These calculated values have been blurred a little, so none is exact

We ran approximate HSE06 on a complex of tin at a gallium site and an extra, interstitial hydrogen atom in wurtzite GaN and found that its binding energy (positive if they attract) (Sn_Ga(+1) + H_i(+1) → Sn_Ga–H_i(+2)) is -0.74 eV.
We ran approximate HSE06 on Ge on Si's site next to interstitial Li in silicon and found that its Fermi-level-dependent binding energy at mid-gap is 0.04 eV.
When Mg on Zn's site next to a vacancy of Zn in InGaZnO4 (space group P2/m) (an ordered alloy) is calculated with approximate HSE06 (remark: the host may rearrange around Mg_Zn–v_Zn(0); the host may rearrange around v_Zn(0)), the binding energy in the neutral charge state is 0.07 eV.
When S vacancy in zinc-blende ZnS (space group F-43m) is calculated with approximate HSE06, the transition level above valence band (0/-1) is 2.84 eV.
We ran approximate HSE06 on the first-neighbour pair formed by the F interstitial and the Ca-on-Hf substitution in monoclinic HfO2 (remark: Ca_Hf–F_i(-1) can rearrange into a lower defect; the host may rearrange around Ca_Hf–F_i(-1); Ca_Hf–F_i can rearrange into a lower defect; the host may rearrange around Ca_Hf(0); the host may rearrange around F_i(0); F_i can rearrange into a lower defect) and found that its binding energy in the neutral charge state is 1.09 eV.
We ran approximate r2SCAN on N_Se–V_Se pair in the +1 charge state in ZnSe (zinc-blende) and found that its diffusion barrier (in all three dimensions) is 2.74 eV.
We ran approximate HSE06 on a Sc_Al substitution next to a N_i interstitial in wurtzite AlN and found that its binding energy of the neutral pair is 0.35 eV.
When W_Ti–V_Ti pair in TiN (space group Fm-3m) (rock-salt) is calculated with approximate r2SCAN, the migration barrier (in all three dimensions) is 4.02 eV.
When a complex of the V_Ge defect and C substituting for Ge at nearest-neighbour separation in germanium is calculated with approximate HSE06, the E(0/-1) − E_VBM is 0.09 eV.
We ran approximate HSE06 on Be substituting for Ga immediately neighbouring Si substituting for Ga in zinc-blende GaAs (space group F-43m) and found that its energy gain upon Be_Ga(-1) + Si_Ga(+1) → Be_Ga–Si_Ga(0) is -0.02 eV.
When Ga on Zr's site next to Ga on Zr's site in monoclinic ZrO2 is calculated with approximate HSE06 (remark: the host may rearrange around Ga_Zr(+2)), the binding energy with the Fermi level at the host's own trapped hole's level is 0.61 eV.
We ran approximate HSE06 on the Be monovacancy and one B atom in place of a host Be atom side by side in wurtzite BeO (space group P63mc) (remark: some electrons of B_Be–v_Be(-5) may be the host's own; B_Be–v_Be(-5) may not be converged) and found that its -3/-5 level relative to the VBM is 9.57 eV.
We ran approximate HSE06 on the V_Si defect next to the Ge-on-Si substitution in β-Si3N4 (remark: Ge_Si–v_Si can rearrange into a lower defect; v_Si can rearrange into a lower defect) and found that its charge-neutral pair binding energy is -0.18 eV.
We ran approximate HSE06 on the N monovacancy adjacent to substitutional Al on the Si site in Si2N2O (space group Cmc21) (remark: Al_Si–v_N(+2) can rearrange into a lower defect; Al_Si–v_N can rearrange into a lower defect; v_N(+3) can rearrange into a lower defect; v_N can rearrange into a lower defect) and found that its complex binding energy with E_F at the valence band's top is 1.85 eV.
When one C atom in an interstitial position and the S-on-C substitution on neighbouring sites in 4H-SiC (space group P63mc) is calculated with approximate HSE06 (remark: S_C–C_i(0) has rearranged away from the named sites), the fixed-charge binding energy for S_C(+1) + C_i(-1) → S_C–C_i(0) is 2.65 eV.
When fluorine substituting for oxygen paired with indium substituting for zinc in wurtzite ZnO (space group P63mc) is calculated with approximate HSE06, the binding energy, neutral complex from neutral partners is -0.16 eV.
We ran approximate HSE06 on the S_O-H_i pair in β-Ga2O3 and found that its E_B (neutral) is 0.12 eV.
We ran approximate HSE06 on interstitial Ga carrying total charge +3 in MgO (space group Fm-3m) (rock-salt) and found that its rate-limiting migration barrier (in all three dimensions) is 0.37 eV.
When the C_O-K_i pair in α-quartz SiO2 is calculated with approximate HSE06, the binding energy (positive if they attract) (C_O(-2) + K_i(+1) → C_O–K_i(-1)) is 3.55 eV.
When the Ge_Al-H_i complex in α-Al2O3 is calculated with approximate HSE06, the transition level above valence band (-1/-2) is 6.36 eV.
When Ti replacing a Hf atom paired with the O vacancy in hafnon (HfSiO4) is calculated with approximate HSE06, the location of ε(+1/0) above the valence band edge is 3.52 eV.
When an Al_Si substitution paired with a missing O atom in zircon, ZrSiO4 is calculated with approximate HSE06, the transition level above valence band (0/-1) is 3.68 eV.
We ran approximate HSE06 on carbon replacing an oxygen atom paired with substitutional silicon on the hafnium sublattice in HfZrO4 (space group Pc) (an ordered alloy) and found that its binding energy of the +2 complex is 2.59 eV.
When interstitial H in charge state +1 in tetragonal SrTiO3 is calculated with approximate r2SCAN, the energy barrier for diffusion (excluding formation) (in all three dimensions) is 0.38 eV.